Formula	Symmetry	Functional	Result
Mn21O40	P1	ML-r2SCAN+U and HSE06	electronic contribution to the dielectric constant 6.10
Sr8P5I	I-4	ML-r2SCAN meta-GGA	electronic part of the relative permittivity at the r²SCAN level 6.81
TiV2O7	Pa-3	ML-r2SCAN meta-GGA	electronic part of the relative permittivity at the r²SCAN level 4.80
Cs2LuAsCO6	P21/c	ML-r2SCAN meta-GGA	electronic part of the relative permittivity at the r²SCAN level 2.90
K2NiRh2Se6	C2/m	ML-r2SCAN meta-GGA	electronic part of the relative permittivity at the r²SCAN level 12.5
AlTa(PO4)2(SO4)	Cc	ML-HSE06 hybrid DFT	electronic contribution to the dielectric constant 2.69
NaAl2InS4	I-42m	ML-r2SCAN meta-GGA	electronic part of the relative permittivity at the r²SCAN level 5.35
Na4SeO5	P-1	ML-r2SCAN meta-GGA	electronic part of the relative permittivity at the r²SCAN level 2.75
Na2AuP	Cmcm	ML-HSE06 hybrid DFT	electronic contribution to the dielectric constant 10.5
BeAl2Se4	I-4	ML-HSE06 hybrid DFT	electronic contribution to the dielectric constant 5.54
trizinc bis(orthophosphate) (Zn3(PO4)2)	P-1	ML-r2SCANh	electronic contribution to the dielectric constant 2.78
barium selenite (BaSeO3)	P21/m	ML-r2SCAN meta-GGA	electronic contribution to the dielectric constant 3.29
Sr4CaCd2Cu2O9	Cmmm	ML-HSE06, on the structure from r2SCAN+U	electronic contribution to the dielectric constant 4.27
Rb2Sr2Si2O7	Pnn2	ML-r2SCAN meta-GGA	electronic contribution to the dielectric constant 2.76
calcium metavanadate (CaV2O6)	C2/m	ML-DFT (PBEsol)	electronic contribution to the dielectric constant 4.12
CsSn3As3	Pnma	ML-r2SCAN meta-GGA	electronic part of the relative permittivity at the r²SCAN level 10.9
BiAsO3	R-3m	ML-r2SCAN and r2SCAN+rVV10	electronic contribution to the dielectric constant 4.77
SiB8H17C8N	P42/m	ML-r2SCAN meta-GGA	electronic contribution to the dielectric constant 2.84
Mg2BiNbO6	R3	ML-HSE06 hybrid DFT	electronic contribution to the dielectric constant 4.55
In4SiAg6As2O16	P2	ML-HSE06 hybrid DFT	electronic contribution to the dielectric constant 4.17
LaRhSe3	Pnma	ML-HSE06 hybrid DFT	electronic contribution to the dielectric constant 13.7
Sr3InGa2As5	P-1	ML-r2SCAN meta-GGA	electronic contribution to the dielectric constant 10.2
Na2Co(PO4)F	P63/m	ML-HSE06, on the structure from r2SCAN+U	electronic contribution to the dielectric constant 2.49
ZnGa2SSe3	P1	ML-HSE06 hybrid DFT	electronic contribution to the dielectric constant 6.15